A fitted model's guesses for real and hypothetical materials (not first-principles results)

Within ML-r²SCAN+rVV10 with HSE06 band edges, the Te(10-10) [P3121]/PbF2(110) [Fm-3m] heterojunction is found to have a valence band step from PbF2 to Te of 2.6 eV.